Estimates for ideal, clean interfaces

## Fm-3m Pd(110) on I41/a SrAu2O4(110)
ML-estimated r²SCAN+rVV10 results
remark: this method failed a lab check: work of separation
work of separation: 2.5 J/m²

## cubic GeTe(100) on a ZnGa2Te4(001) substrate
ML-estimated r²SCAN+rVV10 results
work of separation: 0.7 J/m²

## AlAs(110) on a K2HgO2(001) substrate
ML-estimated r²SCAN+rVV10 results
work of separation: 0.3 J/m²

## TaO2(100) on a Bi(01-12) substrate
ML-estimated r²SCAN+rVV10 results
work of separation: 0.4 J/m²

## BiTi8O7(010) on a CaAg(111) substrate
ML-estimated r²SCAN+rVV10 results
work of separation: 1.5 J/m²

## Pm-3n V3Sn(111) on Fm-3m ThO2(111)
ML-estimated r²SCAN+rVV10 results
remark: this method failed a lab check: work of separation
work of separation: 2.3 J/m²

## Mg(0001) on N-ended δ-MoN-type MoN(11−20)
ML-estimated r²SCAN+rVV10 results
remark: this method has passed no lab check, and failed one on pairs that react
work of separation: 1.8 J/m²

## TaP(103) on a CrB(111) substrate
ML-estimated r²SCAN+rVV10 results
work of separation: 2.9 J/m²

## Bi(01-15) on a Ge(111) substrate
ML-estimated r²SCAN+rVV10 results
remark: this method failed a lab check: work of separation
work of separation: 1.2 J/m²

## Sr2Nb5O9(001) on a WC(11-20) substrate
ML-estimated r²SCAN+rVV10 results
work of separation: 2 J/m²

## BaMoO3(110) on an YPt3(110) substrate
ML-estimated r²SCAN+rVV10 results
work of separation: 2.7 J/m²

## CuAu(101) on fluorite-type NiSi2(110)
ML-estimated r²SCAN+rVV10 results
remark: this method has passed no lab check, and failed one on pairs that react
work of separation: 2.5 J/m²

## TiGe2(111) on a Ni3S2(10-11) substrate
ML-estimated r²SCAN+rVV10 results
work of separation: 1.3 J/m²

## P-3m1 HfTe2(0001) on Im-3m W(111)
ML-estimated r²SCAN+rVV10 results
work of separation: 1.6 J/m²

## Cd(0001) on a CuAl(10-1) substrate
ML-estimated r²SCAN+rVV10 results
work of separation: 1.6 J/m²

## Pt3Si(11-1) on a Pd2Si(11-21) substrate
ML-estimated r²SCAN+rVV10 results
work of separation: 3.2 J/m²

## Zr5Te4(110) on a hexagonal Co(10-10) substrate
ML-estimated r²SCAN+rVV10 results
work of separation: 2 J/m²

## ZrH2(101) on a MgAl2Se4(0001) substrate
ML-estimated r²SCAN+rVV10 results
remark: this method failed a lab check: work of separation
work of separation: 0.3 J/m²

## NbSb2(10-1) on a NiMnSb(111) substrate
ML-estimated r²SCAN+rVV10 results
work of separation: 2.1 J/m²

## ZrIr3(100) on an AlP(100) substrate
ML-estimated r²SCAN+rVV10 results
remark: this method failed a lab check: work of separation
work of separation: 4.5 J/m²

## Os(10-11) on a CuS(0001) substrate
ML-estimated r²SCAN+rVV10 results
work of separation: 2.9 J/m²

## VB(010) on a CuAu3(100) substrate
ML-estimated r²SCAN+rVV10 results
work of separation: 4 J/m²

## NbRh3(110) on a FePt(001) substrate
ML-estimated r²SCAN+rVV10 results
work of separation: 4.9 J/m²

## WN(10-10) on a NbIr3(111) substrate
ML-estimated r²SCAN+rVV10 results
work of separation: 2.4 J/m²

## Pca21 PtGeSe(100) on Pa-3 ZnSe2(100)
ML-estimated r²SCAN+rVV10 results
work of separation: 0.9 J/m²

## V2AlC(0001) on a Ti(10-10) substrate
ML-estimated r²SCAN+rVV10 results
work of separation: 4.9 J/m²

## Rh(001) on S-ended Ti2SC(0001) (211 MAX structure)
ML-estimated r²SCAN+rVV10 results
remark: this method has passed no lab check, and failed one on pairs that react
work of separation: 2.8 J/m²

## Pnma Ca3SiO(110) on P63/mmc InGaO3(10-10)
ML-estimated r²SCAN+rVV10 results
work of separation: 1.6 J/m²

## HoHg(110) on a ZnO(11-20) substrate
ML-estimated r²SCAN+rVV10 results
remark: this method failed a lab check: work of separation
work of separation: 2.4 J/m²

## Pm-3m VIr3(111) on Pnma BaI2(001)
ML-estimated r²SCAN+rVV10 results
remark: this method failed a lab check: work of separation
work of separation: 0.8 J/m²

## BiF3(100) on a MgCl2(0001) substrate
ML-estimated r²SCAN+rVV10 results
work of separation: 0.2 J/m²

## PdSi(101) on an orthorhombic CsPbBr3(010) substrate
ML-estimated r²SCAN+rVV10 results
remark: this method failed a lab check: work of separation
work of separation: 0.7 J/m²